# Values estimated by a neural network for known or invented materials (not first-principles results)

- crystalline RuN on amorphous HfSiO4: ML-r2SCAN (remark: a learned potential made the glass) unrelaxed work of adhesion 1.01 J/m2